Estimates, from a fitted model

Columns: ML-estimated thermal conductivity [W m⁻¹ K⁻¹]; ML-estimated average atomic volume [Å³]; ML-estimated nanoindentation hardness [GPa]; ML-estimated bulk modulus B [GPa]; ML-estimated energy of formation [eV/atom]
Pnma BaY1.3Lu0.7Te4 0.91 34.4 1.94 40.6 -1.73
Y₃Se₂Li₃O₁₂ 3.05 11.79 6.6 115 -2.51
Ba₄DyB₃O₁₀ 1.50 15.19 4.99 76 -3.21
AgCo₁.₁Sn₀.₉S₄ 1.24 19.48 2.84 75 -0.47
Rb₂MgZn₂Cd₂F₁₂ 1.78 14.37 2.31 61 -2.85
NdGa₃O₆ 4.93 12.08 10.3 149 -2.65
Hf₆RuSb₂ 10.8 20.9 6.5 132 -0.63
Ga0.9Pd0.1 37.1 17.40 3.01 75 -0.22